Surrogate-model predictions

{"compound": "trigonal ZrTe2(0001) on an orthorhombic InI(010) substrate", "method": "ML-estimated r2SCAN+rVV10", "remark": "this method failed a lab check: work of separation", "interface separation energy [J/m2]": 0.33}